Estimates only: a machine-learned model predicted what each named method would give, and no value below is a calculation or measurement. Some random noise has been added.

The ML-estimated r2SCAN meta-GGA result for the energy of segregation (dopant at the optimal interface site minus dopant in the semiconductor) of antimony on a host lattice site in the interfacial region of Mg/Si(110) (remark: an idealized interface) is -1.56 eV.
Estimated relaxed work of separation (cost per unit area of detaching the film, with the impurity on the more favourable face) for Cu(001)/aluminium diboride-type MgB2(10-11) with fluorine at a coverage of 0.38 ML between film and substrate (remark: this method has passed no lab check, and failed one on pairs that react) (ML-estimated r²SCAN+rVV10): 0.44 J m⁻².
Checked the ML-estimated HSE06 hybrid DFT binding energy (positive if they attract) (between neutral defects) for La on Mo's site next to interstitial Zr in 2H-MoS2 (P63/mmc) and got 2.1 eV.
Result for the silver interstitial at the boundary between Si(110) and a film of Er3Si5 (AlB2 type with ordered vacancies) (remark: an idealized interface), ML-estimated r2SCAN meta-GGA level, interface segregation energy: -3.1 eV.
The ML-estimated r2SCAN meta-GGA data give the relaxed work of adhesion for In(101) deposited over 13.1 chlorine atoms per square nanometre on aluminium diboride-type ScB2(10-11) (remark: not checked against measurements) as 1.08 J m⁻².
With the ML-estimated r2SCAN meta-GGA functional, the work of separation (relaxed, with the impurity staying on whichever surface gives the lower energy) for a layer of Ta(110) on a substrate of spinel-type MgAl2O4(001) with 7.7 atoms of nitrogen per square nanometre sandwiched between them (remark: not checked against measurements) works out to 0.9 J m⁻².
Question: For an interstitial molybdenum atom at the interface that Si(001) forms with Ir (remark: an idealized interface), what is the dopant segregation energy (positive if the dopant prefers the semiconductor interior to every interface site) in ML-estimated r2SCAN meta-GGA? Answer: about -2.5 eV.
What does ML-estimated HSE06 hybrid DFT give for the association energy for neutral defects (energy released on pairing) of a vacancy of Si next to interstitial Ag in diamond cubic Si (Fd-3m)? 3.82 eV.
Estimated interface segregation energy for the B_i defect at the buried interface of YGe (CrB type)-covered Si(001) (remark: an idealized interface) (ML-estimated r2SCAN meta-GGA): about -3.5 eV.
